Machine-learning estimates, not calculations

- Al(111) bonded to orthorhombic perovskite-structured NaTaO3(120): ML-predicted r²SCAN+rVV10 (remark: this method failed a lab check: a work of adhesion's change between two substrates) work of separation (WoS) 0.91 J m⁻²
- orthorhombic InGaN2(010) [wurtzite (10-10)]/trirutile ZnSb2O6(101) junction: ML-predicted r²SCAN+rVV10 work of interfacial separation 1.45 J m⁻²
- CsCl-type SmRh(110)/tetragonal Hf3Ge2(100) junction: ML-predicted r²SCAN+rVV10 work of interfacial separation 3.08 J m⁻²
- I4/mmm Ba2ZrO4(001) on P4/nmm SnO(001): ML-predicted r²SCAN+rVV10 work of interfacial separation 0.27 J m⁻²